ML-r2SCAN, from the Fermi surface gives Mg3InHfTi3N8 in R-3m, no. 166 an average plasma frequency of 2.77 eV.

ML-r2SCAN+rVV10 predicts that Cr2CuSb7As16 in C2/m, no. 12 has a plasma frequency ω_p of 1.97 eV.

ML-r2SCAN gives EuSi2PtC in Pm a plasma frequency ω_p of 2.76 eV.

ML-r2SCAN gives Zr2CoP5 in Pnma a plasma frequency ω_p of 2.07 eV.

ML-r2SCAN predicts that Sr3Au2 in P4/mbm, no. 127 has a plasma frequency ω_p of 2.77 eV.

ML-r2SCAN predicts that LaMg2ZnSi in I4mm, no. 107 has a plasma frequency ω_p of 3.70 eV.

ML-r2SCAN gives LaIr6Ge3Si in P-6m2, no. 187 a plasma frequency ω_p of 3.06 eV.

ML-r2SCAN+rVV10 gives Nd6SnS4 in R-3 a plasma frequency ω_p of 2.26 eV.

ML-r2SCAN gives VMg6In5 in Cmmm, no. 65 a plasma frequency ω_p of 4.06 eV.

ML-r2SCAN predicts that LaNiIrGe2 in I-4m2, no. 119 has a plasma frequency ω_p of 3.96 eV.

ML-r2SCAN predicts that Mn2Nb5Ru2Rh in P-3m1, no. 164 has a plasma frequency ω_p of 3.01 eV.

ML-r2SCAN predicts that In2CuGe2 in C2/m, no. 12 has a plasma frequency ω_p of 5.88 eV.